Estimates for ideal, clean interfaces

- body-centered tetragonal In(001) deposited on tetragonal KAlF$_4$(001): estimated r²SCAN+rVV10 (remark: this method failed a lab check: work of separation) work of separation W$_{sep}$ 0.16 J/m^2
- Al3Sc(111) on TiSi(110) (FeB structure): estimated r²SCAN+rVV10 (remark: this method has passed no lab check, and failed one on pairs that react) work of separation W$_{sep}$ 2.29 J/m^2
- Fd-3m ZrMo2(100) on Fm-3m CaF2(110): estimated r²SCAN+rVV10 (remark: this method failed a lab check: work of separation) work of separation W$_{sep}$ 1.08 J/m^2
- C15 LuIr$_2$(111) deposited on monoclinic Nb$_6$C$_5$(11-1): estimated r²SCAN+rVV10 work of separation W$_{sep}$ 4.03 J/m^2
- trigonal IrGe$_4$(0001) deposited on monoclinic MoO$_2$(010): estimated r²SCAN+rVV10 work of separation W$_{sep}$ 1.19 J/m^2
- fcc Rh(110) deposited on orthorhombic GeSe(001): estimated r²SCAN+rVV10 (remark: this method failed a lab check: work of separation) work of separation W$_{sep}$ 2.63 J/m^2
- CaCu5-type ThIr$_5$(11-21) deposited on tetragonal FePt(100): estimated r²SCAN+rVV10 work of separation W$_{sep}$ 4.82 J/m^2
- P4/mmm FeNi(100) on Pm-3m TbMg(111): estimated r²SCAN+rVV10 work of separation W$_{sep}$ 3.18 J/m^2